amorphous HfO2/BeRu interface, with 4.5 interfacial O atoms per nm² by ML-DFT-r2SCAN (remark: a learned potential made the glass) => work of separation with slabs frozen at the interface geometry 3.53 J/m²
CaMg2TeO6 in R3 by ML-DFT-r2SCAN (remark: without LO-TO splitting) => maximum zone-center phonon frequency (no LO-TO splitting) 711 cm⁻¹
CdSbS2Cl in Pnma, Li on Cd's site, in the growth that favours it most by ML-r2SCAN with HSE06 band edges (remark: further charges may be stable) => formation energy with the Fermi level at midgap 0.12 eV
NaYS2(0001)/CaO2(001) interface by ML-r2SCAN+rVV10 with HSE06 band edges => E_v(NaYS2) - E_v(CaO2) 1.91 eV
Pb(111) in contact with B-type pentoxide-structured Ta2O5(111) by ML-r2SCAN+rVV10 (remark: this method failed a lab check) => ideal work of separation 0.38 J/m²
Ba2SnO3 in P6_3, No. 173 by ML-DFT-r2SCAN => r2SCAN electronic dielectric constant 4.28
Ag3InS3 in P2_1/c, No. 14 by ML-DFT-r2SCAN => effective mass of a hole (m*_h) 1.07 m_e
crystalline V on amorphous HfSiO4 with 2 O/nm² between them by ML-DFT-r2SCAN (remark: a learned potential made the glass; this method failed a lab check) => eWF 4.02 eV